Properties predicted by machine learning for materials that may not exist (not calculations):

Ti18Ta2O41 [Cmc21, #36] by ML-r2SCAN+U => hole mass 5.3 m_e